Output of a DFT surrogate for known or invented materials (not calculations)

With ML-DFT-r2SCAN, we obtain for amorphous Ga0.45Mg0.29Sr0.26O1.23 (remark: a learned potential made the glass) a ΔE_form of -2.62 eV per atom.

Calculations on a (321)-oriented surface of Fe7F (Pm-3) with ML-DFT-r2SCAN yield an E_surf of 1.88 J/m^2.